Properties predicted by machine learning (not simulated directly):

According to ML-r2SCAN+rVV10, Cl2FKSn (P2_1/m, monoclinic) has an electron effective mass of 0.79 mₑ.
According to ML-r2SCAN+rVV10, Na2O2STi (P222, orthorhombic) has an electron effective mass of 3.6 mₑ.